These calculated values have been blurred a little, so none is exact

theta-Al2O3, Mg_Al-N_O complex by approximate HSE06 => thermodynamic charge transition level (+1/0) from the valence band 1.47 eV